Estimates, from a fitted model

Columns: ML-estimated electron affinity E_A [eV]; ML-estimated shear modulus [GPa]; ML-estimated static dielectric constant ε(0)
Cs₂CdSeS: 1.30 8.9 8
CH6NReCl3 (Pc): 3.47 6.7 4.6
RbK₂P: 1.14 7.8 14
EuSi₂S₅: 3.56 19.6 9
SnH₆PtNCl₃: 3.43 7.6 7.7
Na₆Ba₃Sn₂Te₃Se₇: 3.04 13.0 11
BaCs₂SnSe₄: 2.54 9.1 9
CsPdCl3: 4.01 6.6 5.7
AuK: 2.02 9.6 9
AgBiS₁.₈₄Se₀.₁₆ (Fm3̄m): 4.38 17.1 75
Hf0.96Zr0.04S3: 4.47 28.1 10
HgH₅Sn₆S₂N₅ (C2/c): 3.29 16.0 16
OH6NSnCl3: 2.80 7.8 10
La₂AlAs₃: 3.30 38.4 23
MgTlAgTe₃: 4.29 11.8 24
CdS₀.₉₇Se₀.₀₃: 4.85 17.7 9
ZnAg₂GeSe₄ (P3₁): 4.75 16.9 10
LaP₀.₈Sb₀.₂: 3.35 39.0 28
AgSbS (P2₁/c): 4.23 12.4 16
Lu3Co2P9O30: 3.54 43.5 6.7
KNiAu₃C₆N₆: 3.38 10.9 6.4
H₁₅RhPtN₅Cl₅: 4.05 11.0 5.0
Sc₄S₃N₂ (C2/m): 3.31 50 17
Mg₂Cd₃Se₅: 4.17 15.3 8